According to ML-DFT (r2SCAN), largely disordered MgZn in contact with amorphous HfO$_2$, interfacial oxygen 4.5 nm⁻² (remark: a learned potential made the glass; this method failed a lab check) has an effective gate work function φ$_m$,eff of 3.55 eV.
According to ML-DFT (r2SCAN), crystalline Ag$_3$YN$_4$ in contact with amorphous ZrO$_2$ (remark: a learned potential made the glass; this method failed a lab check) has an effective gate work function φ$_m$,eff of 3.99 eV.
According to ML-DFT (r2SCAN), largely disordered GaPt in contact with amorphous Al$_2$O$_3$, interfacial oxygen 7 nm⁻² (remark: a learned potential made the glass; this method failed a lab check) has an effective gate work function φ$_m$,eff of 5.48 eV.
At the ML-DFT (r2SCAN) level, BiTa in contact with amorphous HfO$_2$ (remark: a learned potential made the glass; this method failed a lab check) shows an effective gate work function φ$_m$,eff of 4.25 eV.
At the ML-DFT (r2SCAN) level, CoOs in contact with amorphous HfO$_2$, interfacial oxygen 2 nm⁻² (remark: a learned potential made the glass; this method failed a lab check) shows an effective gate work function φ$_m$,eff of 4.69 eV.
At the ML-DFT (r2SCAN) level, Pd$_3$W in contact with amorphous ZrO$_2$ (remark: a learned potential made the glass; this method failed a lab check) shows an effective gate work function φ$_m$,eff of 4.48 eV.
According to ML-DFT (r2SCAN), Al$_3$Ca in contact with amorphous SiO$_2$ (remark: a learned potential made the glass; this method failed a lab check) has an effective gate work function φ$_m$,eff of 3.13 eV.
According to ML-DFT (r2SCAN), TiV in contact with amorphous Al$_2$O$_3$, interfacial oxygen 4.5 nm⁻² (remark: a learned potential made the glass; this method failed a lab check) has an effective gate work function φ$_m$,eff of 3.72 eV.
According to ML-DFT (r2SCAN), crystalline MoN in contact with amorphous HfO$_2$, interfacial oxygen 4.5 nm⁻² (remark: a learned potential made the glass; this method failed a lab check) has an effective gate work function φ$_m$,eff of 5.09 eV.
According to ML-DFT (r2SCAN), AuBe on amorphous Al2O3 (remark: a learned potential made the glass; this method failed a lab check) has an effective gate work function φ$_m$,eff of 4.06 eV.
According to ML-DFT (r2SCAN), Rh$_3$Os in contact with amorphous HfSiO$_4$ (remark: a learned potential made the glass; this method failed a lab check) has an effective gate work function φ$_m$,eff of 4.85 eV.
According to ML-DFT (r2SCAN), LuSc in contact with amorphous ZrO$_2$ (remark: a learned potential made the glass; this method failed a lab check) has an effective gate work function φ$_m$,eff of 3.59 eV.
According to ML-DFT (r2SCAN), IrMo on amorphous HfO2 (remark: a learned potential made the glass; this method failed a lab check) has an effective gate work function φ$_m$,eff of 4.20 eV.
According to ML-DFT (r2SCAN), largely disordered MgV in contact with amorphous HfO$_2$, interfacial oxygen 7 nm⁻² (remark: a learned potential made the glass; this method failed a lab check) has an effective gate work function φ$_m$,eff of 3.38 eV.
At the ML-DFT (r2SCAN) level, crystalline Zr$_3$IrC$_4$ in contact with amorphous HfO$_2$ (remark: a learned potential made the glass; this method failed a lab check) shows an effective gate work function φ$_m$,eff of 4.27 eV.
According to ML-DFT (r2SCAN), crystalline Ti$_3$MoN$_4$ in contact with amorphous HfO$_2$ (remark: a learned potential made the glass; this method failed a lab check) has an effective gate work function φ$_m$,eff of 3.76 eV.
According to ML-DFT (r2SCAN), BaSi in contact with amorphous Al$_2$O$_3$, interfacial oxygen 4.5 nm⁻² (remark: a learned potential made the glass; this method failed a lab check) has an effective gate work function φ$_m$,eff of 3.27 eV.
According to ML-DFT (r2SCAN), CaSn in contact with amorphous Al$_2$O$_3$ (remark: a learned potential made the glass; this method failed a lab check) has an effective gate work function φ$_m$,eff of 3.33 eV.
At the ML-DFT (r2SCAN) level, crystalline TaYN$_2$ in contact with amorphous ZrO$_2$ (remark: a learned potential made the glass; this method failed a lab check) shows an effective gate work function φ$_m$,eff of 3.59 eV.
At the ML-DFT (r2SCAN) level, crystalline W$_3$Ni in contact with amorphous ZrO$_2$, interfacial oxygen 4.5 nm⁻² (remark: a learned potential made the glass; this method failed a lab check) shows an effective gate work function φ$_m$,eff of 4.28 eV.
At the ML-DFT (r2SCAN) level, Fe$_3$Rh in contact with amorphous Al$_2$O$_3$ (remark: a learned potential made the glass; this method failed a lab check) shows an effective gate work function φ$_m$,eff of 4.52 eV.
According to ML-DFT (r2SCAN), Bi$_3$Co in contact with amorphous HfSiO$_4$ (remark: a learned potential made the glass; this method failed a lab check) has an effective gate work function φ$_m$,eff of 4.40 eV.
At the ML-DFT (r2SCAN) level, Ni$_3$Sb in contact with amorphous HfO$_2$, interfacial oxygen 7 nm⁻² (remark: a learned potential made the glass; this method failed a lab check) shows an effective gate work function φ$_m$,eff of 5.20 eV.
According to ML-DFT (r2SCAN), crystalline W3HfC4 on amorphous Al2O3 with 4.5 O/nm² between them (remark: a learned potential made the glass; this method failed a lab check) has an effective gate work function φ$_m$,eff of 4.29 eV.